Neural-network predictions for known or invented materials (not first-principles results):

Sc3RhGd3Ge2 (P-62m, no. 189) / ML-DFT-r2SCAN / lowest plasma frequency: 1.4 eV
DyIn2Se4 (Imma) / ML-r²SCAN+rVV10 / lowest plasma frequency: 2.4 eV
Zn2Cu9Si3Pt14 (Pm, no. 6) / ML-DFT-r2SCAN / lowest plasma frequency: 3.9 eV
NdMg2Bi2 (P4/nmm, no. 129) / ML-r²SCAN+rVV10 / lowest plasma frequency: 1.1 eV
Ca4Au3In (Pmm2, no. 25) / ML-DFT-r2SCAN / lowest plasma frequency: 2.9 eV
VNi2Ge6B8P3 (Fmmm, no. 69) / ML-DFT-r2SCAN / lowest plasma frequency: 1.6 eV
LaHfSc3Ga4B6 (Immm, no. 71) / ML-DFT-r2SCAN / lowest plasma frequency: 2.2 eV
Ba2AgNi4Sn3 (P-4m2, no. 115) / ML-DFT-r2SCAN / lowest plasma frequency: 2.6 eV
VZn5 (Cmmm, no. 65) / ML-DFT-r2SCAN / lowest plasma frequency: 2.8 eV
LuRuGe (I4/mmm, no. 139) / ML-DFT-r2SCAN / lowest plasma frequency: 2.2 eV
Mg2CoRuP2 (Pmc21, no. 26) / ML-DFT-r2SCAN / lowest plasma frequency: 1.6 eV
MgZr7Ti8Cu8 (P1, no. 1) / ML-DFT-r2SCAN / lowest plasma frequency: 1.4 eV